Estimates for ideal, clean interfaces

TaB(010) deposited on Sr₂Nb₅O₉(001) / ML-estimated r²SCAN+rVV10 / interfacial work of separation: 2.53 J/m2